Machine-learning estimates for possibly hypothetical materials (not calculations).

amorphous Ge23Sb6Te58Se13
functional: ML-r²SCAN+D3
remark: a learned potential made the glass
estimated gap without tail states: 1.02 eV

amorphous Zn73As21La6 oxide
functional: ML-DFT-HSE06
remark: a learned potential made the glass
estimated gap with tail states: 3.91 eV

amorphous Al38Si36Ta26 oxide
functional: ML-DFT-HSE06
remark: a learned potential made the glass
estimated gap with tail states: 4.95 eV

a-Ga18Ge4Sb11S67 (at.%)
functional: ML-DFT-HSE06
remark: a learned potential made the glass
estimated gap without tail states: 2.35 eV

amorphous La52Si32Sc16 oxide
functional: ML-DFT-r2SCAN
remark: a learned potential made the glass
estimated gap with tail states: 4.37 eV

a-SiO2–MgO–Sc2O3–Y2O3 (68.2 mol% SiO2, 18.2 mol% MgO, 7.4 mol% Sc2O3, 6.2 mol% Y2O3)
functional: ML-DFT-HSE06
remark: a learned potential made the glass
estimated gap with tail states: 5.71 eV

a-Y2O3–TiO2–SiO2 (30.7 mol% Y2O3, 49.7 mol% TiO2, 19.6 mol% SiO2)
functional: ML-DFT-r2SCAN
remark: a learned potential made the glass
estimated gap with tail states: 3.38 eV

amorphous As oxynitride with 7% N
functional: ML-DFT-HSE06
remark: a learned potential made the glass
estimated gap with tail states: 3.85 eV

a-SiO2–La2O3–Al2O3 (75 mol% SiO2, 12.5 mol% La2O3, 12.5 mol% Al2O3)
functional: ML-DFT-r2SCAN
remark: a learned potential made the glass
estimated gap with tail states: 4.40 eV

a-Sb11Te40S49 (at.%)
functional: ML-r²SCAN+D3
remark: a learned potential made the glass
estimated gap without tail states: 1.02 eV

a-SiO2–Al2O3–TiO2–Ta2O5 (66.3 mol% SiO2, 15.7 mol% Al2O3, 13.3 mol% TiO2, 4.8 mol% Ta2O5)
functional: ML-DFT-HSE06
remark: a learned potential made the glass
estimated gap with tail states: 4.54 eV

amorphous As76Ti24 oxynitride with 9% N
functional: ML-DFT-HSE06
remark: a learned potential made the glass
estimated gap with tail states: 3.53 eV